K$_2$MnBr$_6$ (P2$_1$/c) was studied in ML-r2SCAN+U+rVV10, where its predicted electronic band gap equals 0.48 eV. Within ML-r2SCAN, Lu$_{10}$Sn$_4$N$_3$ (I4/mmm) is found to have a predicted electronic band gap of 0.00 eV. Within ML-r2SCAN, C$_{14}$H$_{19}$CrNO$_2$S$_2$ (P-1) is found to have a predicted electronic band gap of 2.23 eV. Within ML-r2SCAN, Ti$_3$Pd$_2$Ru$_2$ (R-3m) is found to have a predicted electronic band gap of 0.00 eV.